At the ML-r2SCAN+rVV10 level, melt-quenched amorphous Zr$_{0.63}$Sr$_{0.37}$O$_{1.63}$ (remark: a learned potential made the glass) shows a density (d) of 4.98 g/cm³.
At the ML-r2SCAN+rVV10 level, melt-quenched amorphous Nb$_{0.46}$Zr$_{0.29}$Al$_{0.25}$O$_{x}$N$_{y}$ (N/(N+O) = 0.45) (remark: a learned potential made the glass) shows a density (d) of 5.05 g/cm³.
According to ML-DFT-r2SCAN, melt-quenched amorphous B$_{32}$Co$_{52}$Si$_{16}$ (remark: a learned potential made the glass) has a density (d) of 7.07 g/cm³.
According to ML-r2SCAN+rVV10, amorphous Sb37Ti22Ge41 (remark: a learned potential made the glass) has a density (d) of 5.78 g/cm³.
At the ML-r2SCAN+rVV10 level, melt-quenched amorphous Ge$_{43}$Sb$_{22}$Sn$_{10}$Te$_{25}$ (remark: a learned potential made the glass) shows a density (d) of 5.76 g/cm³.
At the ML-r2SCAN+rVV10 level, melt-quenched amorphous Al$_{0.43}$Si$_{0.35}$Y$_{0.22}$O$_{1.675}$ (remark: a learned potential made the glass) shows a density (d) of 3.34 g/cm³.
According to ML-r2SCAN+rVV10, melt-quenched amorphous Hf$_{0.9}$Ba$_{0.1}$O$_{x}$N$_{y}$ (N/(N+O) = 0.66) (remark: a learned potential made the glass) has a density (d) of 9.51 g/cm³.
At the ML-r2SCAN+rVV10 level, melt-quenched amorphous Al$_{0.56}$Si$_{0.34}$P$_{0.1}$O$_{1.77}$ (remark: a learned potential made the glass) shows a density (d) of 2.64 g/cm³.